ML-r2SCAN+rVV10 predicts that Pd<sub>3</sub>Te<sub>2</sub>(010) on Cu<sub>2</sub>ZnSnSe<sub>4</sub>(100) (remark: this method failed a lab check) has a work of separation of 1.04 J/m². ML-r²SCAN predicts that the (11-23) surface of Hf3Zr4PbI32 (R-3m) has an ionization energy of 6.36 eV. ML-r²SCAN gives La<sub>2</sub>TmH<sub>3</sub>C<sub>3</sub>O<sub>12</sub> (P2<sub>1</sub>2<sub>1</sub>2<sub>1</sub>, #19) a mean electron mass of 19.0 m_e. ML-r2SCAN+rVV10 predicts that bilayer BiOI (remark: this method failed a lab check) has a work of separation of 0.270 J/m².